compound  functional  remark  density [g/cm^3]
amorphous Si60Y32C8 oxide  ML-r2SCAN+rVV10  a learned potential made the glass  3.35
amorphous Ge52Si8Se40  ML-r2SCAN+rVV10  a learned potential made the glass  4.64
amorphous Mg70La30 oxide  ML-r2SCAN+rVV10  a learned potential made the glass  4.39
a-Si0.73Mg0.27O0.69N0.69  ML-r2SCAN+rVV10  a learned potential made the glass  2.84
a-SiO2–TiO2–Al2O3 (58.8 mol% SiO2, 34.2 mol% TiO2, 7 mol% Al2O3)  ML-r2SCAN+rVV10  a learned potential made the glass  2.68
a-HfO2–SiO2–B2O3 (53.1 mol% HfO2, 44.9 mol% SiO2, 2 mol% B2O3)  ML-r2SCAN+rVV10  a learned potential made the glass  5.80
a-Ge6Te94 (at.%)  ML-r2SCAN+rVV10  a learned potential made the glass  5.67
Fe47Co25B21C7 metallic glass (at.%)  ML-r²SCAN  a learned potential made the glass  7.51
a-As20Sb26Te13S41 (at.%)  ML-r2SCAN+rVV10  a learned potential made the glass  4.40
amorphous Si83La12B5 oxide  ML-r2SCAN+rVV10  a learned potential made the glass  2.76
a-SiO2–TiO2–Na2O (56 mol% SiO2, 40.4 mol% TiO2, 3.6 mol% Na2O)  ML-r2SCAN+rVV10  a learned potential made the glass  2.75
a-In22Te9Se69 (at.%)  ML-r2SCAN+rVV10  a learned potential made the glass  5.13
a-Sn0.94Al0.06O1.51N0.31  ML-r2SCAN+rVV10  a learned potential made the glass  6.39
a-Ta2O5–TiO2–Nb2O5 (29.2 mol% Ta2O5, 54 mol% TiO2, 16.8 mol% Nb2O5)  ML-r2SCAN+rVV10  a learned potential made the glass  5.65
amorphous Hf57Al21Fe14Zr8 oxide  ML-r2SCAN+rVV10  a learned potential made the glass  7.64
amorphous Co33B57Zr10  ML-r²SCAN  a learned potential made the glass  6.76
amorphous Se47W5Te48  ML-r2SCAN+rVV10  a learned potential made the glass  5.24
a-La2O3–Nb2O5 (64 mol% La2O3, 36 mol% Nb2O5)  ML-r2SCAN+rVV10  a learned potential made the glass  5.76
a-Bi2O3–ZnO–Ga2O3 (36.2 mol% Bi2O3, 46.2 mol% ZnO, 17.7 mol% Ga2O3)  ML-r2SCAN+rVV10  a learned potential made the glass  7.21
amorphous Na39Si35Ir22B4 oxide  ML-r2SCAN+rVV10  a learned potential made the glass  3.90
Fe64Ni31Ta5 metallic glass (at.%)  ML-r²SCAN  a learned potential made the glass  8.78
amorphous Ge29In18Se40Te13  ML-r2SCAN+rVV10  a learned potential made the glass  5.30
amorphous Ti80Ni8Nb12  ML-r²SCAN  a learned potential made the glass  5.36
a-SnO2–ZnO–HfO2 (68 mol% SnO2, 20 mol% ZnO, 12 mol% HfO2)  ML-r2SCAN+rVV10  a learned potential made the glass  6.83